Surrogate-model predictions

estimated r2SCAN+rVV10 gives tetragonal MgH2(100) covered by orthorhombic KAuO2(010) an ideal work of separation of 0.1 J/m².
estimated r2SCAN+rVV10 gives C15 ScNi2(111) covered by cubic ThN(111) an ideal work of separation of 3.9 J/m².
estimated r2SCAN+rVV10 predicts that Pm-3m MgAg(111) on Fm-3m LuN(100) (remark: this method failed a lab check: work of separation) has an ideal work of separation of 1.4 J/m².
estimated r2SCAN+rVV10 gives Cmcm Hf3AlN(001) on Pnma LaRhO3(001) (remark: this method failed a lab check: work of separation) an ideal work of separation of 4.5 J/m².
estimated r2SCAN+rVV10 gives L12 ScRh3(100) covered by bcc Ta(110) an ideal work of separation of 6.3 J/m².
estimated r2SCAN+rVV10 gives C15 YPt2(110) covered by cubic MgPd(110) an ideal work of separation of 2.5 J/m².
estimated r2SCAN+rVV10 gives tetragonal CuGaSe2(103) covered by tetragonal CoPt(001) (remark: this method failed a lab check: work of separation) an ideal work of separation of 2.7 J/m².
estimated r2SCAN+rVV10 predicts that I41/a SrZnF4(101) on Fm-3m Rb2PbCl6(100) has an ideal work of separation of 0.4 J/m².